Approximate values from a learned model for known or invented materials (not simulated directly):

Q: What does ML-HSE06 with spin–orbit coupling give for In0.375Ga0.625As0.8125Sb0.1875/Al0.3125Ga0.6875P0.125Sb0.875 on InP(001) (remark: this method failed a lab check)?
A: The conduction band offset of Al0.3125Ga0.6875P0.125Sb0.875 with respect to In0.375Ga0.625As0.8125Sb0.1875 is 0.9 eV.

Q: What does ML-r2SCAN+U give for K3CoN2O6Cl (Fd-3) (remark: without LO-TO splitting)?
A: The highest phonon wavenumber at q = 0 (without LO–TO splitting) is 1342 cm-1.

Q: What does ML-RPBE give for the Rh5Sn3(110) surface (P4/mmm)?
A: The energy of adsorption of OH (GGA-RPBE) is 0.3 eV.

Q: What does ML-DFT (r2SCAN) give for Ba3HfSiGeO8 (P-1)?
A: The κL (avg., isotopically pure, 300 K, r2SCAN-BTE) is 1.5 W/m·K.

Q: What does ML-DFT (r2SCAN) give for Pt2PdCr (P4/mmm)?
A: The predicted band gap is 0.0 eV.

Task: estimate the ML model of a learned potential result for glassy germanium-antimony-selenium (13 at.% Ge, 28 at.% Sb and 59 at.% Se).
Answer: density ρ 4.9 g/cm³

Task: estimate the ML-r2SCAN+rVV10 result for the NbSe2/single-layer MoSi2N4 junction.
Answer: unrelaxed work of separation W_sep 0.3 J m-2

Q: What does ML-r2SCAN on a learned potential's paths give for Cs migration by the vacancy mechanism in CsMgVF6 (Imma) (charge: 2, path: the easiest)?
A: The barrier height for migration is 1.0 eV.

Q: What does ML-r2SCAN with hybrid band edges give for a-Sc0.8Mg0.2O1.4/GaN (remark: a learned potential made the glass; this method failed a lab check)?
A: The conduction band offset of Sc0.8Mg0.2O1.4 with respect to GaN is 1.7 eV.

Q: What does ML-DFT (r2SCAN) give for glassy iron-tungsten-nitrogen (74 at.% Fe, 17 at.% W and 9 at.% N) (remark: a learned potential made the glass)?
A: The E_form is 0.2 eV atom⁻¹.

Task: estimate the ML-r2SCAN, quasi-harmonic to first order result for HoB (Cmcm).
Answer: r²SCAN orientation-averaged coefficient of linear thermal expansion at 300 K 9 ppm/K

Task: estimate the ML-DFT (r2SCAN) result for the Ni4GeGa3(001) surface (P21/m).
Answer: work function 4.5 eV